Approximate values: calculated results with some random noise added.

We consider a vacancy of O next to a vacancy of O in alpha-SnO (P4/nmm), for which the approximate hybrid DFT (HSE06) binding energy (positive if they attract) (between neutral defects) is about 0.35 eV.
Turning to a SnSe2/WTeSe van der Waals heterostructure (remark: this method failed a lab check: barrier for holes), the approximate r²SCAN+rVV10 with HSE06 band edges hole barrier from the lower sheet into the upper amounts to about 0.8 eV.
Here the segregation energy per defect for a (20-21) GB in Ru with C substituting for Ru at the site of large Voronoi volume is given by approximate DFT (r2SCAN) as 1.1 eV.
The approximate PBE0 data give the transition level above valence band (+2/0) for a sulfur dopant on a nitrogen site complexed with a germanium dopant on an aluminum site in wurtzite AlN (P63mc) as about 4.40 eV.
The value we adopt for the approximate hybrid DFT (HSE06) segregation energy (from the interior of Si0.5Ge0.5) of As incorporated on Ge or Si sites at the boundary between the Si0.5Ge0.5 layer and the underlying Si(111) (impurity sheet density 1.95×10¹⁴ cm⁻²) (remark: the alloy is an ordered stand-in) is -0.1 eV.
Question: For the AlGaN (Al fraction 0.4375)–InAlN (In fraction 0.1875) heterointerface, strained to GaN (0001) (remark: this method failed a lab check: barrier for holes), what is the hole barrier from the first layer into the second in approximate HSE06 with spin–orbit coupling? Answer: about -0.25 eV.
As for Ti/GaN(10-10) (remark: this method failed its lab check), the electron barrier with approximate r²SCAN with HSE06 band edges comes out at about 0.71 eV.
Entry for a Mo0.5W0.5Te2/PtSeTe van der Waals heterostructure: approximate r²SCAN+rVV10 with HSE06 band edges electron barrier from the lower sheet into the upper = about 0.2 eV.
Method: approximate DFT (r2SCAN); property: transition level above valence band (+1/0); structure: Mg on Ga's site next to interstitial H in β-Ga2O3 (C2/m); value: about 0.5 eV.
The entry for V_Ag-mediated Ru_Ag diffusion in Ag (Fm-3m, fcc) records the approximate DFT (r2SCAN) solute-vacancy binding energy (positive if they attract) as about -0.08 eV.
The value we adopt for the approximate hybrid DFT (HSE06) partition energy (inside Si0.75Ge0.25 less inside Si) of Sb incorporated on Ge or Si sites at the boundary between the Si0.75Ge0.25 layer and the underlying Si(110) (impurity sheet density 1.19×10¹⁴ cm⁻²) (remark: the alloy is an ordered stand-in) is 0.0 eV.
